Estimated by a model fitted to DFT

surrogate r2SCAN meta-GGA gives Co_i diffusion in polar orthorhombic hafnia (Pca2_1, #29) (1+ charge state) a migration barrier of 2.07 eV.